LaAgSn in Pnma | ML-DFT (r2SCAN) (remark: without LO-TO splitting) | top zone-centre optical mode: 152 cm-1
CaV9Ni8As2P6 in Cmmm | ML-DFT (r2SCAN) | K_0: 169 GPa